Estimated by a model fitted to DFT

cubic NiAl(110)/rhombohedral RbSmS2(11-20) was studied in ML-r²SCAN+rVV10 (remark: this method failed a lab check: work of separation), where its work of separation W_sep equals 1 J/m^2. cubic InSb(110)/rhombohedral RbLaS2(10-14) was studied in ML-r²SCAN+rVV10, where its work of separation W_sep equals 0.4 J/m^2.